These calculated values have been blurred a little, so none is exact.

What does approximate DFT-r2SCAN give for the metastable ε(0/-1) − E_v of a pair made of a missing titanium atom and strontium-site lanthanum in tetragonal STO (remark: sensitive to the host's soft mode; the perfect host can distort, which the reference lacks; the host may rearrange around La_Sr–v_Ti(0); La_Sr–v_Ti can rearrange into a lower defect)? 0.69 eV.
Q: What is the approximate DFT-HSE06 metastable ε(+1/0) − E_v for N on Si's site next to Pt on Si's site in diamond cubic Si (Fd-3m)? A: 0.5 eV.
If approximate DFT-HSE06 is used for a pair made of a missing oxygen atom and beryllium-site lithium in wurtzite beryllium oxide (remark: Li_Be–v_O(-3) is lower with its parts further apart), the resulting metastable ε(-2/-3) − E_v is 8.63 eV.
Turning to a pair made of silicon-site carbon and silicon-site arsenic in α-quartz silica (No. 154) (remark: the host may rearrange around As_Si–C_Si(-1)), the approximate DFT-HSE06 metastable ε(0/-1) − E_v amounts to about 4.05 eV.
We report the approximate DFT-HSE06 metastable ε(-1/-2) − E_v for a pair made of a missing gallium atom and gallium-site zirconium in β-gallium(III) oxide (remark: Zr_Ga–v_Ga can rearrange into a lower defect) as about 2.0 eV.
When Ge on Zr's site next to Ti on Zr's site in monoclinic ZrO2 (P21/c) is treated with approximate DFT-r2SCAN, the metastable ε(0/-1) − E_v is about 3.41 eV.
The entry for a pair made of hafnium-site yttrium and hafnium-site silicon in orthorhombic hafnia (HfO2) (No. 29) records the approximate PBE0 metastable ε(-1/-2) − E_v as 5.7 eV.
If approximate DFT-r2SCAN is used for a pair made of interstitial hydrogen and oxygen-site carbon in bixbyite indium(III) oxide (No. 206) (remark: the host may rearrange around C_O–H_i(+5); C_O–H_i(+5) may not be converged), the resulting metastable ε(+6/+5) − E_v is -0.10 eV.
Using approximate DFT-HSE06, we find that the metastable ε(-2/-3) − E_v for a missing indium atom in bixbyite indium(III) oxide (No. 206) is about 1.56 eV.
Here the metastable ε(+1/0) − E_v for Hf on Al's site next to interstitial O in α-Al2O3 (R-3c) is given by approximate DFT-HSE06 as 3.60 eV.
Method: approximate DFT-HSE06; property: metastable ε(-1/-2) − E_v; structure: Ga on Al's site next to Y on Al's site in α-Al2O3 (R-3c); value: 7.20 eV.
Applied to a pair made of interstitial hydrogen and oxygen-site nitrogen in β-gallium(III) oxide (No. 12), approximate DFT-HSE06 gives the metastable ε(+4/+3) − E_v as about 0.6 eV.
Turning to a pair made of interstitial hydrogen and calcium-site sodium in fluorite calcium fluoride, the approximate DFT-r2SCAN metastable ε(-1/-2) − E_v amounts to 4.68 eV.
